Surrogate-model predictions

cubic LaN(100) on top of trigonal MgO2H2(0001)
functional: ML-estimated r2SCAN+rVV10
W_sep: 0.91 J/m2

Fm-3m Cs2GeF6(111) on R-3 ScCl3(0001)
functional: ML-estimated r2SCAN+rVV10
W_sep: 0.18 J/m2

cubic CoGa(110) on top of cubic TiRu(111)
functional: ML-estimated r2SCAN+rVV10
W_sep: 3.8 J/m2

Fd-3m HfMo2(110) on R-3m B6As(10-11)
functional: ML-estimated r2SCAN+rVV10
remark: this method failed a lab check: work of separation
W_sep: 4.58 J/m2

P63/mmc Ru(10-11) on I41/amd ThSiO4(100)
functional: ML-estimated r2SCAN+rVV10
remark: this method failed a lab check: work of separation
W_sep: 1.33 J/m2

Al(111) in contact with CeO2(110) (fluorite structure)
functional: ML-estimated r2SCAN+rVV10
remark: this method failed a lab check: a work of adhesion's change between two substrates
W_sep: 1.89 J/m2

tetragonal TaAs(001) on top of pyrochlore Bi2Ru2O7(100)
functional: ML-estimated r2SCAN+rVV10
W_sep: 3.33 J/m2

tetragonal ZrO2(001) on top of trigonal CaCd2P2(0001)
functional: ML-estimated r2SCAN+rVV10
W_sep: 0.91 J/m2